Learned estimates of DFT results for possibly hypothetical materials (not simulated directly)

According to ML-DFT (r2SCAN), the crystalline ReZr/hafnium oxide interface (remark: a learned potential made the glass; this method failed a lab check) has an effective work function of 3.6 eV.
At the ML-r2SCAN+rVV10 level, a-Al<sub>0.44</sub>Ta<sub>0.39</sub>Zr<sub>0.17</sub>O<sub>1.975</sub> (remark: a learned potential made the glass) shows a Young's modulus of 120 GPa.
According to ML-DFT (r2SCAN), intermetallic Y<sub>2</sub>ScAu<sub>6</sub> (space group C2/m, No. 12) has a phonon-limited resistivity at 300 K of 20 μΩ cm.
At the ML-DFT (r2SCAN) level, the Nb<sub>3</sub>Ti/alumina interface (remark: a learned potential made the glass; this method failed a lab check) shows an effective work function of 3.8 eV.
At the ML-DFT (r2SCAN) level, a (001) slab of intermetallic Zr<sub>2</sub>Rh<sub>4</sub>In<sub>3</sub> (space group Cmce, No. 64) shows a work function of 4.2 eV.
At the ML-r2SCAN+rVV10 level, a-Ge<sub>0.43</sub>As<sub>0.37</sub>Te<sub>0.2</sub> (remark: a learned potential made the glass) shows a Young's modulus of 40 GPa.
At the ML-r2SCAN with HSE06's shift level, a-Sn<sub>0.14</sub>Ge<sub>0.51</sub>Sb<sub>0.15</sub>Te<sub>0.2</sub> (remark: a learned potential made the glass; this method failed a lab check) shows an estimated Tauc gap of 0.3 eV.
According to ML-r2SCAN with HSE06 band edges, Al substituting for Mg (Al<sub>Mg</sub>) in Mg<sub>2</sub>V<sub>2</sub>O<sub>7</sub> (magnesium vanadium oxide) (space group P2<sub>1</sub>/c, No. 14) (in the growth that favours it most) (remark: further charges may be stable) has a formation energy with Fermi level in mid gap of -0.3 eV.
At the ML-r2SCAN+rVV10 level, V<sub>3</sub>B<sub>4</sub> (001) deposited on InGaSb<sub>2</sub> (112) [zincblende (110)] (remark: this method failed a lab check) shows a work of separation of 2.6 J/m².
At the ML-r2SCAN+rVV10 level, C<sub>12</sub>H<sub>7</sub>BrCu<sub>2</sub>O<sub>2</sub>S (space group P-1, No. 2) shows an electron effective mass of 5 electron masses.
At the ML-DFT (r2SCAN) level, the crystalline Re<sub>3</sub>Ti/hafnium oxide interface, interfacial oxygen 4.5 nm⁻² (remark: a learned potential made the glass; this method failed a lab check) shows an effective work function of 4.3 eV.
According to ML-r2SCAN+rVV10, a-Si<sub>0.5</sub>Ga<sub>0.5</sub>O<sub>1.75</sub> (remark: a learned potential made the glass) has a density of 3.4 g/cm³.
At the ML-r2SCAN+rVV10 level, RbHgI2Br4 (space group P2) shows an electron effective mass of 2.4 electron masses.
According to ML-r2SCAN+rVV10, TiTaTe<sub>4</sub> (titanium tantalum telluride) (space group P2/m, No. 10) has a shear modulus of 22 GPa.
At the ML-DD-RSH-CAM level, C substituting for S (CS) in Mg<sub>2</sub>Cd<sub>3</sub>TeS<sub>4</sub> (space group I-4m2, No. 119) (remark: further charges may be stable) shows a transition level above valence band (0/-1) of 0.9 eV.
At the ML-hybrid DFT (HSE06) level, Ba<sub>2</sub>Ra<sub>4</sub>N<sub>9</sub>O<sub>3</sub>F<sub>3</sub> (space group C2/c, No. 15) shows an estimated band gap of 4.2 eV.